Machine-learning estimates for materials that may not exist (not first-principles results)

At the ML-r²SCAN+rVV10 level, a-BCH (atomic ratio B:C:H = 37:30:33, density 2.208 g/cm³) (remark: a learned potential made the glass) shows an energy of formation from the elements of 0.2 eV/atom.
At the ML-r2SCAN level, Ti3Ta3Au2 (space group R32) shows an ωp of 2.8 eV.
At the ML-r²SCAN+rVV10 level, the (001) surface plane of As2Ge2Os3P2Ru3Sc6 (space group P21/m, monoclinic) shows a work function Φ of 3.5 eV.
At the ML-r²SCAN+rVV10 level, monolayer PtS2 on VN(100) shows an energy per unit area to separate the interface into unrelaxed slabs of 0.9 J/m^2.
At the ML-r2SCAN level, the (0001) surface plane of Al3Ca3O14Si2Ta (space group P321, trigonal) shows an ionization energy of 6.1 eV.
At the ML-HSE06 with spin–orbit coupling level, CdxMg1−xS (x = 0.75)/AlAs, coherently strained to (001)-oriented In0.125Al0.875As (remark: this method failed a lab check) shows a conduction band offset Ec(AlAs) − Ec(Cd0.75Mg0.25S) of 0.7 eV.
At the ML-r²SCAN with HSE06 band edges level, Cu3Se2 on diamond(111) (remark: this method failed a lab check) shows an electron barrier height of 3.9 eV.
According to ML-r²SCAN with HSE06's shift, a-S0.6Ga0.34Sb0.06 (remark: a learned potential made the glass; this method failed a lab check) has a predicted optical band gap Eg from the Tauc plot of 2.2 eV.